{"formula": "NbAu2 on ZnO(0001)", "xc": "ML-DFT-r2SCAN", "interfacial energy γ [J/m2]": -0.08}
{"formula": "hexagonal Mg(0001) on a tetragonal Ba2TiSi2O8(110) substrate, coincidence cell 2", "xc": "ML-r2SCAN+rVV10", "remark": "this method failed a lab check", "work of separation [J/m2]": 0.76}
{"formula": "lithium oxide (Li7O3)", "sg": "No. 59", "xc": "ML-PBEsol+U", "remark": "without LO-TO splitting", "highest-frequency Γ mode without LO–TO splitting [cm⁻¹]": 693}
{"formula": "beryllium zinc rhodium fluoride (BeZnRh2F10)", "sg": "No. 2", "xc": "ML-DFT-r2SCAN", "electron effective mass [m₀]": 4.2}
{"formula": "ZrN(100)/SnSe monolayer junction", "xc": "ML-r2SCAN+rVV10 with HSE06 band edges", "remark": "this method failed a lab check", "Schottky barrier height for electrons [eV]": 0.18}
{"formula": "Ca2Pd3As", "sg": "R-3m", "xc": "ML-DFT-r2SCAN", "plasma energy ħω_p [eV]": 4.60}
{"formula": "RhCu8", "sg": "I4/mmm", "xc": "ML-DFT-r2SCAN", "ΔEf [eV atom⁻¹]": 0.02}
{"formula": "BL TaMoS4", "xc": "ML-r2SCAN+rVV10", "remark": "this method failed a lab check", "work of separation [J/m2]": 0.376}
{"formula": "Ba2ThS4", "sg": "Pbam", "case": "at 300 K", "xc": "ML-r2SCAN+rVV10", "monoisotopic lattice thermal conductivity [W/m·K]": 3.5}
{"formula": "Pnma NiSi(001) on Fm-3m NiSi2(111)", "xc": "ML-r2SCAN+rVV10", "remark": "this method failed a lab check", "work of separation [J/m2]": 2.56}
{"formula": "HgNiO2", "sg": "R-3m", "xc": "ML-r2SCAN+U", "electron effective mass [m₀]": 0.47}
{"formula": "LaBi2O4Cl", "sg": "No. 123", "xc": "ML-DFT-HSE06", "high-frequency dielectric constant": 4.91}